Surrogate-model predictions

beta-Si3N4 [P63/m], substitutional Zr impurity at the Si site adjacent to a substitutional Ti impurity at the Si site by surrogate HSE => complex binding energy (EF at the VBM, > 0 is attractive) 0.09 eV
4H-SiC, H interstitial adjacent to a substitutional Cl impurity at the Si site by surrogate HSE => complex binding energy (Cl(Si)× + H(i)• ⇌ (Cl(Si)-H(i))•, > 0 is attractive) 2.41 eV
CaF2 [Fm-3m], B on Ca's site next to Zn on Ca's site by estimated HSE => complex binding energy (B(Ca)′ + Zn(Ca)′′ ⇌ (B(Ca)-Zn(Ca))′′′, > 0 is attractive) 0.89 eV
hexagonal La2O3 [P-3m1], substitutional Ti impurity at the La site adjacent to a substitutional Cd impurity at the La site by estimated HSE => complex binding energy (Cd(La)• + Ti(La)• ⇌ (Cd(La)-Ti(La))••, > 0 is attractive) 0.41 eV
wurtzite GaN [P63mc], La on Ga's site next to Se on N's site by ML-predicted HSE => complex binding energy (La(Ga)• + Se(N)• ⇌ (La(Ga)-Se(N))••, > 0 is attractive) -0.29 eV
ceria (CeO2) [Fm-3m], substitutional I impurity at the O site adjacent to a substitutional As impurity at the Ce site by surrogate HSE => complex binding energy (As(Ce)′′′ + I(O)× ⇌ (As(Ce)-I(O))′′′, > 0 is attractive) 1.94 eV
zinc blende GaP, N interstitial adjacent to a substitutional As impurity at the P site by surrogate HSE => complex binding energy (As(P)× + N(i)• ⇌ (As(P)-N(i))•, > 0 is attractive) 0.21 eV
zinc-blende GaAs [F-43m], In on Ga's site next to Re on Ga's site by ML-predicted HSE => complex binding energy (In(Ga)× + Re(Ga)× ⇌ (In(Ga)-Re(Ga))×, > 0 is attractive) 0.08 eV
α-Al2O3 [R-3c], Sn on Al's site next to interstitial vanadium (V, which isn't a vacancy) by estimated HSE => complex binding energy (Sn(Al)• + vanadium(i)••• ⇌ (Sn(Al)-vanadium(i))••••, > 0 is attractive) -1.26 eV
2H-MoS2 [P63/mmc], Co interstitial adjacent to the Be interstitial by surrogate HSE => complex binding energy (neutral defects, > 0 is attractive) 0.43 eV
InGaZnO4 [P2/m], substitutional Si impurity at the Zn site adjacent to a substitutional Ge impurity at the Zn site, ordered alloy by ML-HSE => complex binding energy (EF at the VBM, > 0 is attractive) -1.2 eV
tetragonal SrTiO3, vanadium interstitial adjacent to the Cl interstitial by ML-estimated HSE => complex binding energy (Cl(i)′ + vanadium(i)•• ⇌ (Cl(i)-vanadium(i))•, > 0 is attractive) 0.38 eV
c-Si, Ni interstitial adjacent to the Fe interstitial by ML-HSE => complex binding energy (EF at midgap, > 0 is attractive) 0.18 eV
C [Fd-3m], Sn on C's site next to interstitial Li by ML-HSE => complex binding energy (Sn(C)× + Li(i)× ⇌ (Sn(C)-Li(i))×, > 0 is attractive) 1.37 eV
h-BN [P63/mmc], Cl interstitial adjacent to a substitutional Nb impurity at the B site by estimated HSE => complex binding energy (Nb(B)• + Cl(i)• ⇌ (Nb(B)-Cl(i))••, > 0 is attractive) 0.12 eV
beta-Ga2O3 [C2/m], Li on Ga's site next to Mo on Ga's site by ML-predicted HSE => complex binding energy (Li(Ga)′ + Mo(Ga)••• ⇌ (Li(Ga)-Mo(Ga))••, > 0 is attractive) 1.66 eV